| formula | symmetry | theory | energy of formation [eV/atom] |
|---|---|---|---|
| orthorhombic CaZn11In3Ga3Rh | Amm2 | ML-r2SCAN | -0.1 |
| triclinic Al2Ag2TeSe3 | P-1 | ML-HSE06 | -0.7 |
| cubic strontium cadmium tin fluoride (Sr7CdSn8F48) | Fm-3m | ML-r2SCAN | -3.3 |
| triclinic Ag4HI5 | P-1 | ML-r2SCAN+rVV10 | -0.2 |
| tetragonal barium nickel gold antimonide (BaNiAuSb2) | P4/nmm | ML-r2SCAN+rVV10 | -0.7 |
| orthorhombic intermetallic Hf5In | Cmmm | ML-r2SCAN | -0.1 |
| La2IrPtAl4 | P4/mmm | ML-r2SCAN | -0.9 |
| monoclinic intermetallic La2IrAgIn | P21/m | ML-r2SCAN | -0.6 |